Rough figures, taken from calculations and perturbed at random

Compound	Space group	Case	Functional	Remark	Result
wurtzite AlN	-	Li on Al's site next to interstitial H	approximate HSE06	-	energy of the +1/0 transition below the conduction band bottom 5.27 eV
HfO2	Pca21	missing Hf atom beside a Ti_Hf substitution	approximate HSE06	Ti_Hf–v_Hf(-5) may not be converged; Ti_Hf–v_Hf(-6) may not be converged; Ti_Hf–v_Hf can rearrange into a lower defect	energy of the -5/-6 transition below the conduction band bottom -0.13 eV